Surrogate-model predictions

Pm-3m MgPd(111) on Fd-3m HfW2(111)
functional: ML-estimated r2SCAN+rVV10
work per unit area to separate the interface into two free surfaces: 4 J/m²

NiAl(110) on CuPN2(110)
functional: ML-estimated r2SCAN+rVV10
remark: this method failed a lab check: work of separation
work per unit area to separate the interface into two free surfaces: 2.7 J/m²

TmIn3(100) on Y2C(10-14)
functional: ML-estimated r2SCAN+rVV10
work per unit area to separate the interface into two free surfaces: 2 J/m²

CuAl(10-1) on Zr2Ni(101)
functional: ML-estimated r2SCAN+rVV10
work per unit area to separate the interface into two free surfaces: 3.6 J/m²

Fm-3m ZrC(100) on I4/mmm WSi2(001)
functional: ML-estimated r2SCAN+rVV10
work per unit area to separate the interface into two free surfaces: 4.3 J/m²

Pnma LaAsTe(001) on P-3m1 La2O2Se(01-11)
functional: ML-estimated r2SCAN+rVV10
work per unit area to separate the interface into two free surfaces: 1 J/m²

LaGa2(10-11) on Fe3Si(100)
functional: ML-estimated r2SCAN+rVV10
work per unit area to separate the interface into two free surfaces: 2.8 J/m²

Pt(100) on Pr2O2Se(01-11)
functional: ML-estimated r2SCAN+rVV10
remark: this method failed a lab check: work of separation
work per unit area to separate the interface into two free surfaces: 1.9 J/m²

Cr2AlC(10-10) on AlGaAs2(100) [zincblende (110)]
functional: ML-estimated r2SCAN+rVV10
remark: this method failed a lab check: work of separation
work per unit area to separate the interface into two free surfaces: 1.2 J/m²

AgBr(110) on ZnSiAs2(101)
functional: ML-estimated r2SCAN+rVV10
work per unit area to separate the interface into two free surfaces: 0.8 J/m²

GaS(0001) on TbAsO4(100)
functional: ML-estimated r2SCAN+rVV10
work per unit area to separate the interface into two free surfaces: 0.4 J/m²

Pd2B(110) on Sm(0001)
functional: ML-estimated r2SCAN+rVV10
work per unit area to separate the interface into two free surfaces: 3.1 J/m²